ML estimates for possibly hypothetical materials (not first-principles results):

When WSeF$_2$ in Pccn is calculated with ML-r2SCAN+U+rVV10, the mean electron effective mass is 1.1 m_e.
When ZrH$_4$SN$_2$ in P-42$_1$m is calculated with ML-r2SCAN+rVV10, the mean electron effective mass is 1.3 m_e.